{"compound": "ordered Mg0.5Cd0.5Sn0.25Ge0.75N2", "space_group": "No. 82", "system": "neutral vacant magnesium site, Mg-rich", "method": "ML-r2SCAN+rVV10", "formation energy [eV]": 7.1}
{"compound": "PbLa4Ti4O15", "space_group": "No. 165", "system": "neutral vacant titanium site, Ti-rich", "method": "ML-DFT (r2SCAN)", "formation energy [eV]": 12.0}
{"compound": "NbNiGe2", "space_group": "P4/nmm", "method": "ML-DFT (r2SCAN)", "mean linear thermal expansion at 300 K [ppm/K]": 10}
{"compound": "HfLi", "space_group": "No. 221", "system": "Li_Hf–Hf_Li double antisite, charge: 0", "method": "ML-DFT (r2SCAN)", "energy to exchange two nearby atoms [eV]": 0.7}
{"compound": "Ni3Ge contact to Ga2AsSb(001)", "method": "ML-r2SCAN with HSE06 band edges", "remark": "this method failed a lab check", "electron barrier [eV]": 0.2}
{"compound": "Al0.75Ga0.25As0.375Sb0.625/In0.125Al0.0625Ga0.8125As heterostructure on GaAs(001)", "method": "ML-HSE06 with spin–orbit coupling", "remark": "this method failed a lab check", "hole barrier from the first layer into the second [eV]": 0.5}
{"compound": "Yb3NdVAs3O16", "space_group": "No. 186", "method": "ML-hybrid DFT (HSE06)", "remark": "4f levels left out", "estimated band gap [eV]": 4.2}
{"compound": "tetragonal PbTiO3(100) with a ThO2(110) overlayer", "method": "ML-r2SCAN+rVV10", "remark": "this method failed a lab check", "work of separation [J/m²]": 2.0}
{"compound": "Ba2ZnTeO6", "space_group": "No. 9", "method": "ML-DFT (r2SCAN)", "static dielectric constant": 17}
{"compound": "amorphous SiO2/HfO2 gate stack with 75% Sc–25% In oxide dipole layer", "method": "ML-DFT (r2SCAN)", "remark": "a learned potential made the glass; this method failed a lab check; the HfO2 is largely crystalline", "threshold shift [V]": -0.11}
{"compound": "elemental antimony (Sb)", "space_group": "No. 166", "system": "silicon dissolved at low concentration", "method": "ML-r2SCAN+rVV10", "heat of solution from its element [eV]": 0.7}
{"compound": "Ca2AuSrO4", "space_group": "R-3m", "system": "(10-14) surface", "method": "ML-DFT (r2SCAN)", "ionization potential [eV]": 3.8}